Source of all values: a machine-learned model estimating the named method's output, not calculations or measurements. Some random noise has been added.

Using estimated DFT-r2SCAN, we find that the work of separation for an interface holding chlorine at a dose of 5.7e14 cm^-2 between Sn(100) and LiNbO3(11-20) (remark: not checked against measurements) is 0.5 J/m2.
Modelling one hafnium atom in an interstitial position attached to a complex of one vacancy and three Mg on adjoining lattice sites in diamond cubic Si (remark: all defects neutral) with estimated DFT-HSE06, one finds that the interstitial trapping energy is about 2.0 eV.
Note that the estimated DFT-HSE06 E$_{bind}$ (isolated defects minus complex) for neutral pair from neutral constituents for the $\mathrm{Si_{S}}$–$\mathrm{N_{S}}$ pair in 2H-WS$_{2}$ (P6$_{3}$/mmc, No. 194) is 0.34 eV.
Checked the estimated DFT-HSE06 pairing energy (> 0 is attractive) for neutral defects for the copper–gallium complex (Cu_i–Ga_Zr) in hafnium zirconate (HfZrO4) (Pc, ordered arrangement of the alloy atoms) and got about 4.83 eV.
Applied to the Au(111)/TiN(001) stack with sulfur at 0.58 monolayer coverage between the layers (remark: not checked against measurements), estimated DFT-r2SCAN gives the interfacial work of separation as about 0.7 J/m2.
We report the estimated DFT-HSE06 binding energy of the complex for neutral defects (energy cost of separating the pair) for a pair made of interstitial ruthenium and manganese on the calcium site (Ru<sub>i</sub>–Mn<sub>Ca</sub>) in CaF<sub>2</sub> (Fm-3m) as 3.8 eV.
The attachment energy (one extra neutral interstitial joining a neutral cluster, positive if bound) that estimated DFT-HSE06 assigns to diamond-cubic Ge (Fd-3m) containing the Al_i defect attached to a vacancy whose nearest neighbours include two S is 4.15 eV.
Based on estimated DFT-HSE06, the binding energy (positive if they attract) (between neutral defects) for interstitial Li next to interstitial Pd in beta-Si3N4 (P63/m) is estimated at about 1.4 eV.
Q: What is the estimated DFT-HSE06 binding energy (positive if they attract) (between neutral defects) for O on Ge's site next to vanadium on Ge's site in diamond-cubic Ge (Fd-3m)? A: 2.5 eV.
Within estimated DFT-r2SCAN, the energy of segregation (dopant at the optimal interface site minus dopant in the semiconductor) for interstitial aluminum at the Si(111) face beneath a layer of Sn (white tin) (remark: an idealized interface) comes to -2.61 eV.
Result for a N–Ru defect pair (Nᵢ–Ru_Si) in zincblende GeSi (ordered alloy phase), estimated DFT-HSE06 level, binding energy E_b (positive if bound) for neutral defects: 1.27 eV.
Property: full dissociation energy (cost of separating the cluster into a vacancy and individual dopants, all neutral); system: the BeTe3V complex in diamond-cubic germanium (Fd-3m, No. 227); estimated DFT-HSE06 value: 7.8 eV.
Our estimated DFT-r2SCAN estimate of the energy of segregation (dopant at the optimal interface site minus dopant in the semiconductor) for bismuth substituting for Si at an interface site in the Ir2Si (Co2Si type)/SiGe(110) stack (remark: an idealized interface) is about -1.08 eV.
Our estimated DFT-HSE06 estimate of the binding energy for neutral defects (> 0 is attractive) for a Br atom occupying an As lattice site complexed with a B atom occupying an Al lattice site in Al1 As1 is 1.08 eV.
For silver at an interstitial site where La (fcc) meets SiGe(100) (remark: an idealized interface), the estimated DFT-r2SCAN segregation energy (minimum dopant energy over interface sites minus its energy within the semiconductor) is -2.7 eV.
The estimated DFT-r2SCAN value of the work of separation after relaxation for BaO(001) coated with Na(110), with 13.1 atoms of hydrogen per square nanometre at the boundary (remark: not checked against measurements) is about 0.8 J/m2.
In this work, the impurity-modified work of separation for Au(001) bonded to Ru-ended RuSi(111) with 1.1e15 atoms/cm² of hydrogen in between (remark: this method has passed no lab check, and failed one on pairs that react) at the estimated r2SCAN+rVV10 level is 1.6 J/m2.
